{"formula": "amorphous Si0.6Ca0.4O1.6 on InP", "xc": "ML-r2SCAN with hybrid band edges", "remark": "a learned potential made the glass; this method failed a lab check", "electron barrier height [eV]": 3.58}
{"formula": "AlAsSb (43.75% Sb)/AlAsP (25% P) interface (substrate: InP(001))", "xc": "ML-HSE06 + spin-orbit coupling", "remark": "this method failed a lab check", "ΔEc (AlAs0.75P0.25 relative to AlAs0.5625Sb0.4375) [eV]": -0.38}
{"formula": "Ac2Te3 (20-1)", "sg": "#12", "case": "from the bulk band edges", "xc": "ML-HSE", "ionization energy [eV]": 5.69}
{"formula": "copper in titanium at 600 K", "xc": "ML-r²SCAN", "grain-boundary segregation free energy ΔG_seg [eV]": -0.40}
{"formula": "ThV2O5", "sg": "#59", "xc": "ML-r2SCAN+rVV10", "predicted band gap Eg [eV]": 0.38}
{"formula": "GdBiSe2Br2F12", "sg": "#1", "xc": "ML-r2SCAN+rVV10", "G [GPa]": 11.4}
{"formula": "MgIn2SiP4", "sg": "I-42m", "case": "(102) surface, from the bulk band edges", "xc": "ML-r²SCAN", "ionization energy [eV]": 5.67}
{"formula": "Sr3BeO4", "sg": "R-3", "xc": "ML-HSE", "predicted band gap Eg [eV]": 4.62}